Machine-learning estimates, not calculations

ML-estimated HSE gives an Al_Y-Mo_Y pair in bixbyite Y₂O₃ an association energy for (Al_Y-Mo_Y)³⁺ from Al_Y⁰ + Mo_Y³⁺ (energy released on pairing) of 0.69 eV.